Machine-learning estimates (not first-principles results)

| Formula | Symmetry | Method | Reflectivity at 650 nm [%] |
|---|---|---|---|
| La8Ta4Ni3Ge3 | P21/c | ML-r²SCAN | 54.8 |